Estimated by a model fitted to DFT

surrogate r2SCAN+rVV10 run on film of tetragonal HfH₂(101) on face-centered cubic Ni(100) finished: work of separation (WoS) = 3.88 J/m2
surrogate r2SCAN+rVV10 run on film of rock-salt PaN(111) on β-MoTe₂(001) finished: work of separation (WoS) = 2.28 J/m2
surrogate r2SCAN+rVV10 run on Fm-3m Ag(110) on Pm-3m Ti3AlC(111) finished: work of separation (WoS) = 2.67 J/m2
surrogate r2SCAN+rVV10 run on orthorhombic perovskite-type NaTaO₃(001)/Re(0001) interface (remark: this method failed a lab check: a work of adhesion's change between two substrates) finished: interfacial cleavage energy = 1.19 J/m2
surrogate r2SCAN+rVV10 run on film of bcc Cr(110) on cubic ScSe(100) finished: work of separation (WoS) = 1.92 J/m2
surrogate r2SCAN+rVV10 run on film of cubic Ba₃SnO(110) on orthorhombic ScGe(001) finished: work of separation (WoS) = 0.81 J/m2
surrogate r2SCAN+rVV10 run on film of hexagonal SrPd₅(112̄1) on α-W(110) finished: work of separation (WoS) = 4.02 J/m2
surrogate r2SCAN+rVV10 run on film of cubic Rb₂TeCl₆(111) on zircon-type CaCrO₄(100) finished: work of separation (WoS) = 0.44 J/m2
surrogate r2SCAN+rVV10 run on P4/mmm FePt(100) on Pm-3m VTc(111) finished: work of separation (WoS) = 5.24 J/m2
surrogate r2SCAN+rVV10 run on film of trigonal HfTe₂(0001) on bcc Mo(111) finished: work of separation (WoS) = 1.56 J/m2
surrogate r2SCAN+rVV10 run on Fm-3m LiBr(100) on P-43m Cu3TaSe4(100) finished: work of separation (WoS) = 0.58 J/m2
surrogate r2SCAN+rVV10 run on film of tetragonal FePt(001) on cubic TaC(100) finished: work of separation (WoS) = 3.48 J/m2
surrogate r2SCAN+rVV10 run on film of cubic Ni₃Ge(111) on foordite SnNb₂O₆(100) (remark: this method failed a lab check: work of separation) finished: work of separation (WoS) = 0.87 J/m2
surrogate r2SCAN+rVV10 run on film of hexagonal HfB₂(101̄1) on C15 MgCu₂(111) finished: work of separation (WoS) = 3.3 J/m2
surrogate r2SCAN+rVV10 run on film of hexagonal Pd₂Si(101̄0) on face-centered cubic Ni(100) finished: work of separation (WoS) = 4 J/m2
surrogate r2SCAN+rVV10 run on film of orthorhombic RuB₂(100) on hexagonal YGa₂(112̄0) finished: work of separation (WoS) = 2.72 J/m2